These calculated values have been blurred a little, so none is exact.

The segregation energy (from the interior of Si) for Si0.75Ge0.25 on (001) Si with As substitution for either Ge or Si at the interface (0.84×10¹⁴ cm⁻²) (remark: the alloy is an ordered stand-in), according to approximate r²SCAN, is 0.03 eV.
According to approximate HSE06+SOC, the electron barrier from the first layer into the second for the In0.5625Al0.4375P/Zn0.5Cd0.5S heterojunction on a (110) Ge substrate (remark: this method failed a lab check: barrier for electrons) equals about -0.4 eV.
Our approximate r²SCAN estimate of the metastable transition level above valence band (-4/-5) for Ti on Hf's site next to interstitial O in HfO2 (Pca21) is 5.24 eV.
Estimated electron barrier from the lower sheet into the upper for a vertical WSi2N4/MoTeS heterostructure of monolayers (approximate r2SCAN+rVV10 with HSE06 band edges): about 1.49 eV.
Entry for Sb migration by the interstitial mechanism in Si (Fd-3m, diamond-cubic, charge +1) (remark: In r2SCAN a form with the displaced host atom further from the guest, or the host further rearranged, lies up to 0.3 eV below the lowest compact form): approximate r²SCAN migration barrier (in all three dimensions) = about 0.59 eV.
The approximate r²SCAN value of the energy relative to the main interface site (in place of Si, in the second atomic layer of Si0.75Ge0.25) for Si0.75Ge0.25 on (001) Si with Ga substitution for either Ge or Si at the interface (1.69×10¹⁴ cm⁻²) (remark: the alloy is an ordered stand-in) is -0.02 eV.
Our approximate r2SCAN (VASP, relaxed) estimate of the shift of the electron barrier for sample 14 of Si0.5Ge0.5 contacted by amorphous Ti0.50(Si,Ge)0.50 with the Si atom at site 1 of plane 2 (adjacent to 2 Ge and 2 Si) replaced by Ga is 0.10 eV.
The top of the highest hop in which the guest moves obtained with approximate r²SCAN for diffusion of the W(Ta)-V(Ta) complex in WC-type TaN (P-6m2) is about 2.27 eV.
